Learned estimates of DFT results (not first-principles results).

When Ag2MnSiSe4 in Pc is calculated with ML-GW (G0W0@r2SCAN), the predicted energy gap is 2.29 eV. When a-Si0.83La0.17O0.539N0.917 is calculated with ML-r2SCAN+rVV10 (remark: a learned potential made the glass), the E-modulus is 149 GPa. When a film of Pd2Ge on SiGe (110) is calculated with ML-r2SCAN with HSE06 band edges (remark: this method failed a lab check), the electron Schottky barrier is 0.73 eV. When monoclinic Zn2Cs3F6 in C2/c is calculated with ML-r2SCAN+rVV10, the elastic shear modulus is 12.1 GPa. We ran ML-r2SCAN on orthorhombic Cu25Al10Ca2Ba3 in Pmn2_1 and found that its elastic shear modulus is 39.4 GPa. We ran ML-r2SCAN on monoclinic Hg2Ga8Ho2SrSb8Te6 in Cm and found that its clamped-ion permittivity ε_∞ computed with the r2SCAN functional is 13.5. We ran ML-r2SCAN on tetragonal Co3VTi2 in P4/mmm and found that its ΔE_f is -0.31 eV per atom. We ran ML-r2SCAN on Mo53Ti18Ni20Ta9 metallic glass (remark: a learned potential made the glass; the modulus is about 15% above a fully relaxed glass's) and found that its E-modulus is 141 GPa. We ran ML-HSE06+SOC on a GaSb/In0.5625Al0.4375As0.125P0.875 heterostructure (substrate: GaSb(001)) (remark: this method failed a lab check) and found that its conduction-band offset (In0.5625Al0.4375As0.125P0.875 minus GaSb) is -0.10 eV. We ran ML-r2SCAN+rVV10 on monolayer ZrNCl on NiSi2(110) and found that its ideal work of separation (unrelaxed) is 0.28 J/m². When the (11-21) surface of trigonal Cr2C (dichromium carbide) in P-3m1 is calculated with an ML model of the study of adsorption in HSE06 (starting from r2SCAN's structures), the HSE06 adsorption energy of H is -0.92 eV. We ran ML-r2SCAN on Zr4COI2 in P2/m and found that its bulk modulus B is 80 GPa. We ran ML-HSE06 on triclinic N16H20SiO10 in P-1 and found that its predicted energy gap is 3.93 eV. When amorphous 88.9TiO2-6.7B2O3-4.4Y2O3 (mol%) is calculated with ML-r2SCAN+rVV10 (remark: a learned potential made the glass), the energy of formation from the elements is -3.26 eV per atom. We ran ML-r2SCAN+rVV10 on C3H6CdO6 in C2/c and found that its m_e* is 3.2 mₑ. When the oxygen self-interstitial in orthorhombic LiK2Sb3O9 in Pnn2 is calculated with ML-r2SCAN with HSE06 band edges (remark: further charges may be stable), the (0/+) defect level above the top of the valence band is 1.55 eV. We ran ML-r2SCAN+rVV10 on Pnma YScO3(001) on P-43m Cu3NbSe4(110), fit 2 (remark: this method failed a lab check) and found that its ideal work of separation (W_sep) is 1.01 J/m². We ran ML-HSE06 on amorphous Al65Se35 oxide (remark: a learned potential made the glass) and found that its predicted bandgap energy with band tails included is 4.70 eV. When monoclinic Gd3La2K13Br9Cl19 in Cm is calculated with ML-r2SCAN+rVV10, the predicted energy gap is 3.58 eV. When the WS2 monolayer–a-Lu0.6Ba0.4O1.3 interface is calculated with ML-r2SCAN with hybrid band edges (remark: a learned potential made the glass; this method failed a lab check), the electron barrier height is 3.11 eV. We ran ML-r2SCAN on amorphous Ti74Si26 oxynitride with 18% N (remark: a learned potential made the glass) and found that its form. energy is -2.53 eV per atom. We ran ML-r2SCAN on a film of Ta2Co on SiGe (110) and found that its interfacial energy is 0.55 J/m². When a tetragonal W2Ta3(001) slab in I4/mmm is calculated with ML-r2SCAN+rVV10, the surface formation energy is 3.27 J/m². We ran ML-r2SCAN+U+rVV10 on Mn3VBr8 in R-3m and found that its m_e* is 2.24 mₑ. We ran ML-HSE06 on a monoclinic MoCrFeO6(10-4) slab in P2_1/c (from the bulk band edges) and found that its VBM depth below vacuum is 7.85 eV. When amorphous 63Nb2O5-27Al2O3-10La2O3 (mol%) is calculated with ML-r2SCAN (remark: a learned potential made the glass), the static k value is 18.3. We ran ML-HSE06 on rhombohedral In16Sc15LaO48 in R3 and found that its high-frequency dielectric constant is 4.04. We ran ML-r2SCAN on monoclinic NaSrBO3 (sodium strontium orthoborate) in C2/m and found that its predicted energy gap is 4.46 eV. When an orthorhombic Mg5Y6Sb(010) slab in Cmmm is calculated with ML-PBEsol, the surface formation energy is 0.96 J/m². When tetragonal LaSi2Ge8Pd2 in P4/nmm is calculated with ML-PBEsol+SOC, the electron-phonon resistivity at 300 K is 46.0 μΩ-cm. We ran ML-r2SCAN+rVV10 on monoclinic C14H12N2O4S in P2_1 (remark: without LO-TO splitting) and found that its highest optical phonon frequency at Γ is 3247 1/cm. We ran ML-PBEsol on the (116) surface of CrAg4Ga3 in I4/mmm and found that its WF is 4.44 eV.